Machine-learning estimates, not calculations

orthorhombic yttrium fluoride, diffusion of interstitial As, charge state +3 / ML-predicted r2SCAN meta-GGA / migration barrier: 1.72 eV
2H-WSe2 (P63/mmc), Ga on W's site next to Mo on W's site / ML-estimated HSE06 hybrid DFT / binding energy of the complex (energy cost of separating the pair) for (Ga_{W}–Mo_{W})^{2-} from Ga_{W}^{2-} + Mo_{W}^{0}: -0.13 eV
IGZO (P2/m, No. 10), pair made of Mn replacing Zn and Ba replacing Zn, an ordered alloy / ML-HSE06 hybrid DFT (remark: shallow levels aren't counted) / (+/0) thermodynamic transition level below the conduction band edge: 1.63 eV
cubic Y2O3 (Ia-3), Mo on Y's site next to Si on Y's site / surrogate HSE06 hybrid DFT / binding energy of the complex (energy cost of separating the pair) for Fermi energy at the conduction band edge: 0.44 eV
β-silicon nitride, pair made of a Be interstitial and Li replacing Si / estimated HSE06 hybrid DFT (remark: shallow levels aren't counted) / (0/-) thermodynamic transition level above the valence band edge: 1.82 eV
alpha-calcium fluoride, pair made of Se replacing F and Nb replacing Ca / estimated HSE06 hybrid DFT / binding energy of the complex (energy cost of separating the pair) for neutral pair from neutral constituents: 4.52 eV
wurtzite gallium nitride (P6_3mc, No. 186), pair made of a N vacancy and a N vacancy / ML-HSE06 hybrid DFT / binding energy of the complex (energy cost of separating the pair) for (V_{N}–V_{N})^{+} from V_{N}^{0} + V_{N}^{+}: 0.46 eV
cubic scandium oxide (Ia-3, No. 206), pair made of N replacing O and Li replacing Sc / ML-estimated HSE06 hybrid DFT / binding energy of the complex (energy cost of separating the pair) for (Li_{Sc}–N_{O})^{3-} from Li_{Sc}^{2-} + N_{O}^{-}: -0.79 eV
zinc-blende boron nitride, diffusion of interstitial Co, charge state +1 / ML-estimated HSE06 hybrid DFT / migration barrier: 1.63 eV
β-gallium oxide (C2/m, No. 12), pair made of Sn replacing Ga and Nb replacing Ga / ML-HSE06 hybrid DFT / binding energy of the complex (energy cost of separating the pair) for (Nb_{Ga}–Sn_{Ga})^{2+} from Nb_{Ga}^{+} + Sn_{Ga}^{+}: -0.35 eV
diamond cubic Si (Fd-3m), interstitial Cu next to interstitial vanadium (V, which isn't a vacancy) / surrogate HSE06 hybrid DFT (remark: shallow levels aren't counted) / (2+/+) thermodynamic transition level above the valence band edge: 0.48 eV
monoclinic hafnium oxide (P2_1/c, No. 14), pair made of a vanadium interstitial and Y replacing Hf / estimated HSE06 hybrid DFT / binding energy of the complex (energy cost of separating the pair) for (Y_{Hf}–vanadium_{i})^{2+} from Y_{Hf}^{-} + vanadium_{i}^{3+}: 0.92 eV
θ-alumina, diffusion of interstitial Sb, charge state +3 / surrogate r2SCAN meta-GGA / migration barrier: 1.49 eV
zinc-blende ZnS, diffusion of interstitial Si, charge state 0 / ML-estimated r2SCAN meta-GGA / migration barrier: 0.84 eV
3C-silicon carbide, pair made of a vanadium interstitial and a K interstitial / estimated HSE06 hybrid DFT / binding energy of the complex (energy cost of separating the pair) for Fermi energy at the valence band edge: -1.08 eV
ZB gallium arsenide, pair made of a Cr interstitial and Sr replacing Ga / ML-predicted HSE06 hybrid DFT / binding energy of the complex (energy cost of separating the pair) for (Sr_{Ga}–Cr_{i})^{-} from Sr_{Ga}^{-} + Cr_{i}^{0}: 0.27 eV
bixbyite In2O3 (Ia-3), Mo on In's site next to Te on O's site / estimated HSE06 hybrid DFT (remark: shallow levels aren't counted) / (2+/+) thermodynamic transition level above the valence band edge: 2.15 eV
hafnium silicate (I4_1/amd, No. 141), pair made of an O vacancy and Cd replacing Hf / ML-predicted HSE06 hybrid DFT / binding energy of the complex (energy cost of separating the pair) for (Cd_{Hf}–V_{O})^{0} from Cd_{Hf}^{2-} + V_{O}^{2+}: 2.23 eV
HfZrO4 (Pc), As on Zr's site next to Re on Hf's site, an ordered alloy / ML-HSE06 hybrid DFT / binding energy of the complex (energy cost of separating the pair) for (As_{Zr}–Re_{Hf})^{-} from As_{Zr}^{-} + Re_{Hf}^{0}: 0.24 eV
rhombohedral lanthanum aluminate (R-3c, No. 167), pair made of a La vacancy and Y replacing Al / ML-predicted HSE06 hybrid DFT / binding energy of the complex (energy cost of separating the pair) for (Y_{Al}–V_{La})^{3-} from Y_{Al}^{0} + V_{La}^{3-}: 0.35 eV
α-quartz silica, pair made of a K interstitial and Sn replacing Si / estimated HSE06 hybrid DFT / binding energy of the complex (energy cost of separating the pair) for neutral pair from neutral constituents: 2.67 eV
rock-salt tantalum carbide, C-vacancy-assisted migration of C-site I / ML-predicted r2SCAN meta-GGA / migration barrier: 5.59 eV
2H-aluminum nitride, pair made of a Na interstitial and a N vacancy / ML-estimated HSE06 hybrid DFT (remark: shallow levels aren't counted) / (+/0) thermodynamic transition level above the valence band edge: 3.63 eV
garnet YAG, diffusion of interstitial Cr, charge state +1 / ML-predicted r2SCAN meta-GGA / migration barrier: 0.79 eV